Surrogate-model predictions

{"formula": "wurtzite AlN", "case": "P on N's site next to Ti on Al's site", "xc": "ML-estimated HSE06", "remark": "shallow levels aren't counted", "transition level above valence band (+2/+1) [eV]": 0.22}
{"formula": "monoclinic HfO2", "sg": "P21/c", "case": "Ag occupying one Hf site in the first coordination shell of Si occupying one Hf site", "xc": "ML-estimated HSE06", "remark": "shallow levels aren't counted", "-3/-4 level, VBM-referenced [eV]": 5.42}
{"formula": "β-Ga2O3", "case": "1NN complex of a single Cd atom replacing Ga with the Be_Ga substitutional defect", "xc": "surrogate HSE06", "remark": "shallow levels aren't counted", "transition level above valence band (-1/-2) [eV]": 1.74}
{"formula": "alpha-Al2O3", "sg": "R-3c", "case": "C on O's site next to Sc on Al's site", "xc": "ML-predicted HSE06", "remark": "shallow levels aren't counted", "ε(-1/-2) referenced to the valence band edge [eV]": 5.01}